A fitted model's guesses for possibly hypothetical materials (not first-principles results).

compound & symmetry & method & remark & result \\
\hline
AlxGa1−xN (x = 0.5625)/InxGa1−xN (x = 0.1875) interface, pseudomorphic on AlN(0001) & - & ML-HSE06+SOC & this method failed a lab check & VBO (Al0.5625Ga0.4375N relative to In0.1875Ga0.8125N) -0.81 eV \\
SrAu2CaGa & I-4m2, #119 & ML-r²SCAN & - & G-modulus 15.8 GPa \\